Crystal & Space group & Method & Ionization potential [eV] \\
\hline
(21̄1̄6) Co₂Ni₆O₉ surface & R3̄, #148 & ML-r2SCAN & 4.83 \\